Surrogate-model predictions

crystal	theory	remark	W_sep [J m-2]
Yb(110) on an Ir3Si(101) substrate	ML-estimated r²SCAN+rVV10	-	2.92
P-3m1 HfTe2(0001) on P21 Te2O5(10-1)	ML-estimated r²SCAN+rVV10	this method failed a lab check: work of separation	0.22
P6222 TaGe2(0001) on R-3m CaCN2(11-20)	ML-estimated r²SCAN+rVV10	this method failed a lab check: work of separation	1.32
R3m InSe(0001) on F-43m InP(110)	ML-estimated r²SCAN+rVV10	-	0.2